ML-r2SCAN gives TiP₂Se₆ in P4₂/m a hole effective mass of 1.1 m_0. ML-HSE06 with spin-orbit coupling where it matters, averaged at 300 K, over all directions predicts that Al₂ZnCd₃Ag₂Te₂Se₆ in P1 has a HSE06 mean hole effective mass mh* of 0.8 m_0. ML-r2SCAN predicts that Cs₂LiBiF₆ in Fm3̄m has a hole effective mass of 4 m_0. ML-r2SCAN+rVV10 gives BaSrAs₂ in P6̄2m a hole effective mass of 0.8 m_0. ML-r2SCAN+rVV10 gives C₈Li₉N₅O₂S in P1̄ a hole effective mass of 6 m_0. ML-r2SCAN+rVV10 predicts that SrIn₂Se₂S₂ in Pnma has a hole effective mass of 1.2 m_0. ML-r2SCAN, averaged at 300 K, over all directions predicts that Mn3Ta2O8 in C2/c has a mean hole effective mass mh* of 10 m_0. ML-r2SCAN gives Sr₂YbSbO₆ in Fm3̄m a hole effective mass of 3.2 m_0. ML-r2SCAN+rVV10 predicts that C₁₇H₁₄N₄S in P2₁ has a hole effective mass of 9 m_0. ML-r2SCAN gives LiMgTiTaO₆ in R3 a hole effective mass of 4 m_0. ML-r2SCAN+rVV10 gives K8I3Br4Cl in R-3m a hole effective mass of 3 m_0. ML-r2SCAN gives K₂Ca₃Si₃O₁₀ in C2/c a hole effective mass of 7 m_0. ML-r2SCAN+U gives VWO₄ in I4₁md a hole effective mass of 2.2 m_0. ML-r2SCAN+rVV10 gives SnGeSe4 in P-42c a hole effective mass of 1.0 m_0. ML-r2SCAN+rVV10 predicts that Sr₂MnSe₂S₂ in Ama2 has a hole effective mass of 1.4 m_0. ML-r2SCAN+U+rVV10 gives Rb₂MnAs₅ in I4mm a hole effective mass of 1.1 m_0. ML-r2SCAN+rVV10 gives Li2HgBe2F8 in P21/m a hole effective mass of 9 m_0. ML-r2SCAN+rVV10 gives C₃H₅CdCl₃N₂ in C2/c a hole effective mass of 4 m_0. ML-r2SCAN gives Zn₂Ge₃O₈ in I2₁2₁2₁ a hole effective mass of 4 m_0. ML-r2SCAN predicts that IrSO₄ in R3̄c has a hole effective mass of 2.5 m_0. ML-r2SCAN+rVV10 predicts that C₆H₈MnO₄S₂ in P2₁2₁2 has a hole effective mass of 19 m_0. ML-r2SCAN predicts that Mg3HfTi2N6 in C2/m has a hole effective mass of 0.6 m_0. ML-r2SCAN+rVV10 predicts that C₁₅H₇BCl₄F₂N₂ in C2/c has a hole effective mass of 5 m_0. ML-r2SCAN, averaged at 300 K, over all directions predicts that LaGd₂Cu₃O₆ in Cmc2₁ has a mean hole effective mass mh* of 5 m_0. ML-r2SCAN predicts that Ca₆HfS₈ in Fm3̄m has a hole effective mass of 1.1 m_0. ML-r2SCAN+U predicts that ClV₂(PO₄)₃ in P2₁/c has a hole effective mass of 9 m_0. ML-r2SCAN+rVV10 gives BiAs3N2O11 in Pccn a hole effective mass of 4 m_0. ML-r2SCAN predicts that InGa₅O₈F₂ in Pmna has a hole effective mass of 4 m_0. ML-r2SCAN predicts that HfTi₃Sn₄O₁₆ in P4 has a hole effective mass of 2.0 m_0. ML-r2SCAN predicts that K₂Na₆Sn₃GePb₄F₂₄ in R3 has a hole effective mass of 8 m_0. ML-r2SCAN+U gives Rb3NaCo2O8 in P-3m1 a hole effective mass of 11 m_0. ML-HSE06 with spin-orbit coupling where it matters, averaged at 300 K, over all directions gives Ra5Sb2O2 in P4/mmm a HSE06 mean hole effective mass mh* of 0.3 m_0.